Surrogate-model predictions

compound	theory	remark	work of separation [J/m²]
Fm-3m NiSi2(111) on P-3m1 HfSe2(0001)	ML-r²SCAN+rVV10	this method failed a lab check: work of separation	0.54